Ho9Zr2Cr4Te16Se8 in Amm2, orthorhombic; ML-r2SCAN+rVV10; maximum Drude plasma frequency: 2.03 eV